Output of a DFT surrogate for possibly hypothetical materials (not simulated directly).

crystal & space group & system & theory & change of the net moment by a vacancy [μB] \\
\hline
Al1 Ga3 N4 & Pmn2$_1$ & neutral vacant N site & ML-r2SCAN meta-GGA & 0.982 \\